Estimates, from a fitted model

Columns: ML-estimated total thermal conductivity [W/(m K)]; ML-estimated temperature of fusion [K]; ML-estimated shear modulus [GPa]; ML-estimated mean atomic volume [Å³]
NaGd(WO4)2 [#15]: 2.94 1500 40 12.73
BaLa2HgSeO8: 1.21 1500 38 15.70
InGeSe3: 1.47 1000 17 25.4
Na5AlSe4: 1.22 1200 12 25.1
KEuO2: 4.19 1900 41 16.80
MoO7SeV2: 1.92 1100 25 14.45
CoCrSb2: 12.0 1300 59 18.38
RbHgCl3: 0.84 630 10 30.0
PdS5C4: 3.73 590 6.4 21.1
Ba3Nd2C5O15Cl2: 1.20 1300 28 14.60
NaY(CO3)2: 2.69 1200 32 11.74
EuRh4Si12: 6.5 1600 70 15.36
CaPr2Se4: 1.23 1800 30 25.8
EuO6ReRb2 [#14]: 2.35 1500 37 16.04
Mn2Fe3C3S2O17: 2.32 1000 31 11.81
In0.47Y0.53N: 7.8 2000 80 13.91